Approximate values from a learned model for possibly hypothetical materials

Hf3 La4 Mg4 V3 Zr4 [R3m, No. 160] was studied in ML-DFT-r2SCAN, where its plasma frequency ωp equals 1.8 eV.

Within ML-r²SCAN+rVV10 with HSE06 band edges, CaF2(111) on a CaCN2(01-12) substrate is found to have a band offset VBM(CaF2) − VBM(CaCN2) of -4.1 eV.

Au3 Co1 Pd12 [P4/mmm, No. 123] was studied in ML-DFT-HSE06, where its predicted Eg equals 0.0 eV.

Fm-3m ThN(100) on P-4m2 AlInP2(001) [zincblende (100)] was studied in ML-r²SCAN+rVV10 with HSE06 band edges (remark: this method failed a lab check), where its n-type SBH equals 0.8 eV.

Interstitial Ca (Ca_i) diffusion in Bi10 Ca1 La2 O19 [C2, No. 5] (ion charge: 2, path: the easiest) was studied in ML-HSE06 on a learned potential's paths, where its Em equals 0.9 eV.

Within ML-DFT-r2SCAN, amorphous Hf81Zr14B5 oxynitride with 56% N (remark: a learned potential made the glass) is found to have a static dielectric constant of 26.

Rb3CsAg2H6 [P-3m1] was studied in ML-DFT-r2SCAN, where its CBM effective mass equals 0.7 m0.

Within ML-DFT-HSE06, Ba1 O3 S1 [R3m, No. 160] (remark: without LO-TO splitting) is found to have a highest optical phonon frequency at Γ of 952 1/cm.

A (110) slab of In8 La3 Li3 [Immm, No. 71] was studied in ML-r²SCAN+rVV10, where its surface energy equals 1.0 J m-2.

a LaPt gate electrode on amorphous HfO2, with 2 O/nm² at the interface was studied in ML-DFT-r2SCAN (remark: a learned potential made the glass; this method failed a lab check), where its eWF equals 3.5 eV.

Within ML-DFT (LDA), a (0001) slab of Nb1 O3 Rb1 [R-3, No. 148] is found to have an IP of 3.8 eV.

B1 Co2 N2 Sc3 [P2_1/m, No. 11] was studied in ML-DFT-r2SCAN, where its plasma frequency ωp equals 2.2 eV.

Within ML-r²SCAN+rVV10 with HSE06 band edges, δ-NbN(100) on triclinic HfZrO4(101) [baddeleyite (-101)] (remark: this method failed a lab check) is found to have an n-type SBH of 1.1 eV.

The (0001) surface of Mg2Be2TiN4 [R-3m] was studied in ML-DFT-r2SCAN, where its surface energy equals 1.3 J m-2.

The (Gd_Zn + Zn_Gd) defect complex in Gd2 O4 Zn1 [Fd-3m, No. 227] (charge: 0) was studied in ML-r²SCAN+U, where its defect formation energy E_form of a closely spaced antisite pair equals 0.9 eV.

Se on the Mg site (Se_Mg) in Mg5 Mn1 Se6 [C2/m, No. 12] was studied in ML-r²SCAN with HSE06 band edges (remark: further charges may be stable), where its charge-state transition level (0/−1) referenced to the VBM equals 1.7 eV.

N at the Se position (N_Se) in ordered MgTe0.5Se0.5 [Cm, No. 8] was studied in ML-r²SCAN+rVV10 with HSE06 band edges (remark: further charges may be stable), where its charge-state transition level (0/−1) referenced to the VBM equals 0.5 eV.

Within ML-DFT-r2SCAN, a neutral vacant Cu site (Va_Cu) in Cu7 Mn2 Ni3 [Fmmm, No. 69] (Cu-rich conditions) is found to have a defect formation enthalpy ΔHf of 1.2 eV.

Within ML-r²SCAN+rVV10 with HSE06 band edges, a film of CuAu(101) on LaGaO3(120) is found to have an n-type SBH of 2.7 eV.

Within an ML model of a dielectric-dependent hybrid+SOC, SrSn0.25Ti0.75O3/K0.5Ag0.5TaO3 on LaGaO3(001) (remark: this method failed a lab check) is found to have a band offset CBM(K0.5Ag0.5TaO3) − CBM(SrSn0.25Ti0.75O3) of 0.0 eV.

Au3 Ba2 Pd2 Sb12 Zn1 [P2/m, No. 10] was studied in ML-r²SCAN+rVV10, where its predicted Eg equals 0.0 eV.

The H interstitial (H_i) in Ge3 Hf1 O8 [Cmmm, No. 65] was studied in an ML model of the study of a defect (r²SCAN, against HSE06's band edges) (remark: further charges may be stable), where its defect formation energy E_f (EF at midgap, most favorable chemical potentials) equals 0.2 eV.

Within ML-r²SCAN+rVV10, Au4 Bi9 Ca9 Zn2 [Cmcm, No. 63] is found to have a plasma frequency ωp of 2.3 eV.

Co6 Fe1 Ge2 N3 Y2 [I-4, No. 82] was studied in ML-DFT-r2SCAN, where its bulk modulus B0 equals 176 GPa.

the junction between InxAl1−xN (x = 0.25) and AlxGa1−xN (x = 0.75) (substrate: GaN(0001)) was studied in ML-HSE06+SOC (remark: this method failed a lab check), where its band offset CBM(Al0.75Ga0.25N) − CBM(In0.25Al0.75N) equals 0.9 eV.

the junction between β-AlGaO3 and β-Al1.5In0.25Ga0.25O3 (substrate: β-Al1.25In0.25Ga0.5O3(001)) was studied in an ML model of a dielectric-dependent hybrid+SOC (remark: this method failed a lab check), where its band offset VBM(β-AlGaO3) − VBM(β-Al1.5In0.25Ga0.25O3) equals 0.2 eV.

A neutral vacant S site (Va_S) in Ag2 Cs1 S2 Se2 V1 [P2, No. 3] (S-rich conditions) was studied in ML-DFT-r2SCAN, where its defect formation enthalpy ΔHf equals 2.3 eV.

A Tl interstitial (Tl_i) in Cs1 Se2 Tl3 [C2/m, No. 12] (under the most favorable growth conditions for the defect) was studied in ML-r²SCAN+rVV10 with HSE06 band edges (remark: further charges may be stable), where its formation energy ΔEf with the Fermi level at the center of the bandgap equals 0.6 eV.

the amorphous SiO2/HfO2 interface modified by an oxide layer of 75 at.% Li and 25 at.% P on a cation basis was studied in ML-DFT-r2SCAN (remark: a learned potential made the glass; this method failed a lab check; the HfO2 is largely crystalline), where its Vt shift equals -0.78 V.

Within ML-DFT-r2SCAN, a neutral vacant Ba site (Va_Ba) in Ag2 Al1 Ba4 Ga1 Ni2 [P2_1/m, No. 11] (Ba-rich conditions) is found to have a defect formation enthalpy ΔHf of 1.7 eV.

Within ML-r²SCAN+rVV10 with HSE06 band edges, Y at the Al position (Y_Al) in Al2 Bi1 Sb1 [I-42d, No. 122] (remark: further charges may be stable) is found to have a charge-state transition level (0/−1) referenced to the VBM of 1.3 eV.

The (110) surface of Ni7AlGe2 [I4/mmm] was studied in ML-BEEF-vdW, on RPBE's structures, where its adsorption energy ΔE_S calculated with the BEEF-vdW functional equals -2.0 eV.